Surrogate-model predictions for real and hypothetical materials (not calculations):

Amm2 KNbO3(010) on I41/amd ScPO4(100) was studied in ML-r2SCAN+rVV10 with HSE06 band edges, where its valence band lineup (KNbO3 measured from ScPO4) equals 0.36 eV.

Within ML-r2SCAN+rVV10 with HSE06 band edges, P4/nmm TmOI(001) on F-43m InP(100), coincidence cell 2 (remark: 4f levels left out) is found to have a valence band lineup (TmOI measured from InP) of -1.88 eV.

Within ML-DFT (r2SCAN), Ba15Sc14ZnSeO36 in Pnma is found to have a mh of 3.6 m0.

Within ML-DFT (r2SCAN), cubic K10Np5Bi3Sb2O30 in Fm-3m is found to have a Tr(κL)/3 of the isotopically pure material at 300 K (BTE, r2SCAN functional) of 1.99 W m⁻¹ K⁻¹.

orthorhombic Li2LaTaPd10Se11 in I222 was studied in ML-DFT (r2SCAN), where its compression modulus equals 82 GPa.

non-crystalline Ge–Sb–S (10 at.% Ge, 79 at.% Sb and 11 at.% S) was studied in an ML model of a learned potential, where its mass density (ρ) equals 5.62 g/cm3.

A v_S center in orthorhombic Ag3TaSe2S2 in Cmm2 was studied in ML-r2SCAN with HSE06 band edges (remark: further charges may be stable), where its donor level (0/+) above Ev equals 0.01 eV.

monoclinic KInSb3P in P21/m was studied in ML-DFT (r2SCAN), where its compression modulus equals 24.8 GPa.

The (100) face of orthorhombic TiSnO4 in Cmmm (from the bulk band edges) was studied in ML-hybrid DFT (HSE06), where its valence band maximum below the vacuum level equals 8.73 eV.

Within ML-DFT (r2SCAN), RbVO3 in Pbcm (remark: without LO-TO splitting) is found to have a highest phonon wavenumber at q = 0 (without LO–TO splitting) of 990 1/cm.

β-Al0.75In0.5Ga0.75O3/β-(AlxGa1−x)2O3 (x = 0.75), strained to β-Al0.5Ga1.5O3 (001) was studied in an ML model of a dielectric-dependent hybrid+SOC (remark: this method failed a lab check), where its conduction band lineup (β-Al1.5Ga0.5O3 measured from β-Al0.75In0.5Ga0.75O3) equals 1.31 eV.

amorphous Sn45Zn39Al16 oxide was studied in ML-r2SCAN+rVV10 (remark: a learned potential made the glass), where its formation energy relative to the pure elements equals -1.93 eV atom⁻¹.

Within ML-hybrid DFT (HSE06), Sr2Bi2CuO6 (Bi2201) in Cccm is found to have an estimated bandgap of 1.80 eV.

Within ML-hybrid DFT (HSE06), the (111) face of cubic Sc2CdS4 in Fd-3m (from the bulk band edges) is found to have a valence band maximum below the vacuum level of 5.40 eV.

The (10-14) face of rhombohedral Ca3In2GeN2 in R3m was studied in ML-r2SCAN+rVV10, where its work function equals 3.26 eV.

orthorhombic RaHgB4F16 in Pma2 was studied in ML-hybrid DFT (HSE06), where its estimated bandgap equals 6.33 eV.

Within ML-DFT (r2SCAN), a neutral Zn vacancy in ScPdZn2 in Cmcm (Zn-rich) is found to have a defect formation enthalpy ΔHf of 1.42 eV.

Within ML-DFT (r2SCAN), trigonal Sr2SmNbO6 in P3m1 is found to have a formation energy of -3.30 eV atom⁻¹.

Within ML-DFT (r2SCAN), largely disordered BaLa/amorphous ZrO2 (remark: a learned potential made the glass; this method failed a lab check) is found to have a gate electrode EWF of 3.51 eV.

triclinic FrScVFeF9 in P1 was studied in ML-r2SCAN+U, where its mh equals 34 m0.

Within ML-r2SCAN+rVV10, tetragonal Li7BiS2 in P41212 is found to have a mh of 0.81 m0.

Within ML-r2SCAN+rVV10, monoclinic Ta3O7(OH) in P21/m is found to have an electron effective mass of 1.21 m0.

Within ML-DFT (r2SCAN), the (001) face of monoclinic Ra2Mg4Ir2Os in Cm is found to have a r²SCAN adsorption energy of H of -0.65 eV.

Within ML-r2SCAN+rVV10, trigonal YTiSbO6 in P312 is found to have an electron effective mass of 1.19 m0.

Within ML-r2SCAN with HSE06's shift, non-crystalline titanium silicon aluminum hafnium oxide (Si/(Ti+Si+Al+Hf) = 0.31, Al/(Ti+Si+Al+Hf) = 0.2, Hf/(Ti+Si+Al+Hf) = 0.16) (remark: a learned potential made the glass; this method failed a lab check) is found to have an estimated Tauc bandgap Eg of 4.43 eV.

Within an ML model of a dielectric-dependent hybrid+SOC, BaxSr1−xTiO3 (x = 0.5)/NaSbO3, strained to KNbO3 (001) (remark: this method failed a lab check) is found to have a valence band lineup (Ba0.5Sr0.5TiO3 measured from NaSbO3) of 0.86 eV.

Within ML-r2SCAN+rVV10 with HSE06 band edges, a Ge_P center in hexagonal SrIn2P2 in P63/mmc (remark: further charges may be stable) is found to have an acceptor level (-/0) above Ev of 0.01 eV.

A v_O center in trigonal Sc6Sb4W3O24 in P31 was studied in ML-hybrid DFT (HSE06) (remark: further charges may be stable), where its donor level (0/+) above Ev equals 2.88 eV.

non-crystalline Zr-Ti-O (cation ratio Zr:Ti = 83:17) was studied in ML-r2SCAN+rVV10 (remark: a learned potential made the glass), where its formation energy relative to the pure elements equals -3.61 eV atom⁻¹.

Ba dissolved in Cu at 850 K was studied in ML-DFT (r2SCAN), where its free energy of solute segregation to grain boundaries equals -2.26 eV.

BiZrTaO6 in R-3 was studied in ML-DFT (r2SCAN) (remark: without LO-TO splitting), where its highest phonon wavenumber at q = 0 (without LO–TO splitting) equals 770 1/cm.

rhombohedral Be2PH in R-3m was studied in ML-DFT (r2SCAN), where its mh equals 0.49 m0.